Estimated by a model fitted to DFT

With ML-predicted HSE06, we obtain for La substituting for Si immediately neighbouring Ge on the Si sublattice in zircon-type HfSiO4 a fixed-charge binding energy (q = +2) of 0.13 eV.

With surrogate HSE06, we obtain for a nearest-neighbor pair of a Ti atom occupying an Al site and La replacing an Al atom in 2H-AlN a binding energy (positive if they attract) (La_Al(0) + Ti_Al(0) → La_Al–Ti_Al(0)) of 0.2 eV.

Calculations on the Sn_Si-Na_i complex in 4H-SiC with estimated HSE06 yield a binding energy (positive if they attract) (Fermi level at the conduction band's bottom) of 0.13 eV.

With estimated HSE06, we obtain for Ba on Hf's site next to Fe on Hf's site in baddeleyite-type HfO2 a complex binding energy, Ba_Hf(0) + Fe_Hf(+1) → Ba_Hf–Fe_Hf(+1) of 1 eV.

Calculations on an interstitial F atom with the W-on-In substitution as its nearest neighbour in CuAu-type InGaAs2 (an ordered alloy) with ML-estimated HSE06 yield a binding energy of the complex formed via W_In(+2) + F_i(-1) → W_In–F_i(+1) of 0.76 eV.

With ML-predicted HSE06, we obtain for Te on Ge's site next to a vacancy of Ge in diamond-cubic Ge [Fd-3m] a binding energy of the pair in charge state 0 of 2.06 eV.

With ML-HSE06, we obtain for a Co atom at an interstitial site beside F substituting for As in zinc-blende GaAs a defect-pair binding energy for F_As(+2) + Co_i(+1) → F_As–Co_i(+3) of -0.38 eV.

Calculations on the Sr_Si-Ti_Si pair in β-Si3N4 with ML-HSE06 yield a binding energy of the neutral pair of 0.68 eV.

Calculations on Zn on the C sublattice and As substituting for C side by side in C [Fd-3m] with ML-HSE06 yield a binding energy with the Fermi level at the valence band's top of 1.07 eV.

With ML-predicted HSE06, we obtain for N at an interstitial site and the Si_Zr substitutional defect side by side in monoclinic ZrO2 a binding energy (positive if they attract) (Si_Zr(0) + N_i(-2) → Si_Zr–N_i(-2)) of 1.1 eV.

With ML-estimated HSE06, we obtain for Pt at a site normally held by Si in the first coordination shell of F substituting for Si in diamond cubic Si [Fd-3m] a binding energy (positive if they attract) (F_Si(0) + Pt_Si(-1) → F_Si–Pt_Si(-1)) of 2.24 eV.

Calculations on the Y_Al-Fe_i pair in α-Al2O3 with ML-predicted HSE06 yield a pair binding energy at total charge +2 of 0.32 eV.